Estimates, from a fitted model

Columns: ML-estimated refractive index; ML-estimated volume per atom [Å³]
Ag2Ge0.2Mo0.8TeO6 = 2.17, 14.29
Ca3Si3Rh2O12 = 1.97, 10.97
SiAs2H8F6 = 1.51, 11.41
HgAs2IrS8 = 2.86, 22.6
AgTm(WO4)2 = 2.20, 12.68
CdH4(ClS)2 = 1.82, 17.68